Machine-learning estimates, not calculations

Ir(111) in contact with B-ended ReB₂(0001) by ML-r²SCAN+rVV10 (remark: this method has passed no lab check, and failed one on pairs that react) → interfacial work of separation 3.3 J/m2